Estimated by a model fitted to DFT

alpha-alumina, substitutional Sn impurity at the Al site neighboring a substitutional Ti impurity at the Al site by surrogate HSE06 hybrid DFT (remark: shallow levels aren't counted) → E(+/0) - E_VBM 5.48 eV
silicon (Si), substitutional Ge dopant neighboring a substitutional vanadium dopant by estimated HSE06 hybrid DFT (remark: shallow levels aren't counted) → E(0/-) - E_VBM 1.11 eV
gallium arsenide (GaAs), substitutional Be impurity at the Ga site neighboring interstitial H by ML-estimated HSE06 hybrid DFT (remark: shallow levels aren't counted) → E(0/2-) - E_VBM 1.34 eV
o-hafnium oxide (space group Pca2_1), substitutional Lu impurity at the Hf site neighboring a Hf vacancy by ML-predicted HSE06 hybrid DFT (remark: shallow levels aren't counted) → E(-/2-) - E_VBM 1.87 eV